A fitted model's guesses

Al0.25Ga0.75As0.8125P0.1875/GaAs0.8125Sb0.1875 on GaAs(110) | ML-HSE06 + SOC (remark: this method failed a lab check) | electron barrier from the first layer into the second -0.2 eV
orthorhombic CaMg2F6 in #38 | ML-r²SCAN | hole mass 6 m_e
Pu3AlC in Pm-3m | ML-r2SCAN, quasi-harmonic to first order | mean linear thermal expansion at 300 K by r2SCAN 10 10⁻⁶/K
Gd2Sn3Al in P63/mmc, (10-12) surface | ML-r²SCAN | surface energy 0.8 J/m²
rhombohedral AuCrS2(11-23) surface in #160 | ML-r²SCAN | ionization potential 5.5 eV
a-Si-Ge-Te-Se (29 at.% Ge, 25 at.% Te and 13 at.% Se, balance Si) | ML-r2SCAN+rVV10 (remark: a learned potential made the glass) | formation energy 0.0 eV/atom
BaIn4O7 in C2/c, (201) surface | ML-r²SCAN | surface energy 0.9 J/m²
triclinic C14H18ClCuN4S2 in #2 | ML-r2SCAN+rVV10 | mean electron effective mass 7 electron masses
trigonal AlGaTeO6 in #163 | ML-r²SCAN (remark: without LO-TO splitting) | highest zone-center phonon frequency 786 cm⁻¹
monoclinic Sr9Bi2Te6 in #12, Sr-on-Bi antisite defect (Sr_Bi) | ML-HSE (remark: further charges may be stable) | transition level above valence band (0/-1) 1.5 eV
interface of In0.125Ga0.875As with Cd0.875Mg0.125S, strained to InP (001) | ML-HSE06 + SOC (remark: this method failed a lab check) | hole barrier from the first layer into the second 1.6 eV
amorphous Zn57Hf43 oxide | ML-r2SCAN+rVV10 (remark: a learned potential made the glass) | density 7.6 g/cm³
dizirconium silicide on top of β-Ga2O3(100) | ML-r²SCAN | interface energy -2.9 J/m²
orthorhombic CsMo4O8 in #38 | ML-r²SCAN | shear modulus 57 GPa
triclinic Cs5SnBiP2 in #1 | ML-r2SCAN+rVV10 | bulk modulus 13 GPa
triclinic ZnPdTeO6 in #1 | ML-r2SCAN+rVV10 | shear modulus 64 GPa